Estimates from a network trained on simulations for possibly hypothetical materials

With ML-r2SCAN with HSE06 band edges, we obtain for W2B on c-BN(001) (remark: this method failed a lab check) a Schottky barrier to the conduction band of 2.96 eV.
Calculations on Ga4FeCu5Pd10Pt4 (space group C2/m) with ML-DFT (r2SCAN) yield an ωp of 3.94 eV.
With ML-r2SCAN+rVV10, we obtain for Mg(O2)F2 (space group Cmmm) a predicted energy gap of 2.21 eV.
Calculations on Ca2AgGaF8 (space group Cmmm) (calculated at 300 K) with ML-DFT (r2SCAN) yield a phonon thermal conductivity of the isotopically pure crystal of 2.13 W/(m·K).
Calculations on La2RuH6 (space group Fm-3m) with ML-r2SCAN+rVV10 yield a predicted energy gap of 0.00 eV.
Calculations on Na4In3AlS8 (space group R-3m) with ML-DFT (r2SCAN) yield a r2SCAN electronic dielectric constant of 5.41.
Calculations on non-crystalline barium phosphorus oxide (P/(Ba+P) = 0.36) with ML-DFT (r2SCAN) (remark: a learned potential made the glass) yield a static dielectric constant of 12.1.
With ML-DFT (r2SCAN), we obtain for an ErAu2/Ga2AsP(001) Schottky junction an interface energy E_int of 0.37 J/m2.
Calculations on the (10-10) surface of NiVO3 (space group P-31m) with ML-r2SCAN+U yield a surface energy of 1.17 J/m2.
With ML-hybrid DFT (HSE06), we obtain for TiSnO4 (space group Pca21) a predicted energy gap of 4.04 eV.
Calculations on CuInCr4Bi8 (space group F-43m) with ML-DFT (r2SCAN) yield a bulk modulus K of 56 GPa.
Calculations on LaNiPtAl5 (space group Imm2) with ML-r2SCAN, quasi-harmonic to first order yield an αV/3 at 300 K (r2SCAN) of 10.2 10⁻⁶/K.
With ML-DFT (r2SCAN), we obtain for Cd2VO3(AsO4) (space group Cm) a me* of 3.3 m_0.
With ML-DFT (r2SCAN), we obtain for the Cu_Co–Co_Cu double antisite in CuCo2S4 (copper cobalt sulfide) (space group Fd-3m) (charge: 0) a site-exchange energy for two neighboring atoms of 1.05 eV.
Calculations on cubic CuCl(110)/monoclinic MoO2(10-1), fit 3 with ML-r2SCAN+rVV10 (remark: this method failed a lab check) yield a work of separation of 0.68 J/m2.
Calculations on DyLuIrAu (space group F-43m) with ML-DFT (r2SCAN) yield an intrinsic resistivity at 300 K of 12.6 uOhm cm.